Estimated by a model fitted to DFT

## Pbcn Mo2C(101) on P-3m1 Co2AlSi2(0001)
ML-estimated r2SCAN+rVV10 results
work of separation: 3.9 J/m²

## film of ZrRh3(100) (Pm-3m) on NdHg(110) (Pm-3m)
ML-estimated r2SCAN+rVV10 results
work of separation: 3.6 J/m²

## CuAu(101)/Hf-terminated orthorhombic perovskite-structured SrHfO3(010)
ML-estimated r2SCAN+rVV10 results
remark: this method failed a lab check: a work of adhesion's change between two substrates
work of separation: 1.1 J/m²

## Cu3Au(111)/HfO2(110) (polar orthorhombic hafnia type)
ML-estimated r2SCAN+rVV10 results
remark: this method failed a lab check: a work of adhesion's change between two substrates
work of separation: 1.3 J/m²

## film of NbGe2(0001) (P6_222) on BAs(110) (F-43m)
ML-estimated r2SCAN+rVV10 results
remark: this method failed a lab check: work of separation
work of separation: 1.9 J/m²

## film of NiSi2(111) (Fm-3m) on Hf2Si(101) (I4/mcm)
ML-estimated r2SCAN+rVV10 results
work of separation: 3.2 J/m²

## I4/mcm W5Si3(100) on F-43m BAs(110)
ML-estimated r2SCAN+rVV10 results
remark: this method failed a lab check: work of separation
work of separation: 1.9 J/m²

## film of AgGaTe2(101) (I-42d) on KHgF3(110) (Pm-3m)
ML-estimated r2SCAN+rVV10 results
work of separation: 1.1 J/m²